{"formula": "BaNiO2", "sg": "Cmcm", "case": "substitutional lanthanum impurity at the barium site", "xc": "ML-HSE06", "remark": "further charges may be stable", "charge-state transition level (+1/0) referenced to the VBM [eV]": 1.75}
{"formula": "RbTb3PI6Br9", "sg": "P-1", "xc": "ML-r2SCAN+rVV10", "CBM effective mass [mₑ]": 2.43}
{"formula": "body-centered cubic Mo", "case": "Sn in dilute solid solution", "xc": "ML-r²SCAN", "impurity solution energy relative to its pure element [eV]": 0.58}
{"formula": "glassy Y0.5Al0.34Si0.1Ta0.06Ox", "xc": "ML-r²SCAN", "remark": "a learned potential made the glass", "per-atom formation energy [eV per atom]": -3.44}
{"formula": "IrSi (011) with a Cu (001) overlayer", "xc": "ML-r2SCAN+rVV10", "remark": "this method failed a lab check", "work of separation (WoS) [J m⁻²]": 3.15}
{"formula": "PbZrxSn1−xO3 (x = 0.5)/BaxPb1−xSnO3 (x = 0.5) interface grown on Ca0.5Pb0.5Hf0.25Sn0.75O3(001)", "xc": "an ML model of a dielectric-dependent hybrid+SOC", "remark": "this method failed a lab check", "valence band offset E_v(PbZr0.5Sn0.5O3) − E_v(Ba0.5Pb0.5SnO3) [eV]": 0.69}
{"formula": "Cd3Mg3Sb4(100)", "sg": "P4/mcc", "xc": "an ML model of the study of adsorption in HSE06 (starting from r2SCAN+rVV10's structures)", "ΔE_S* (HSE06) [eV]": -0.69}
{"formula": "K3O6SbZn2", "sg": "C2/m", "xc": "ML-r²SCAN", "ε_∞ (r2SCAN)": 3.45}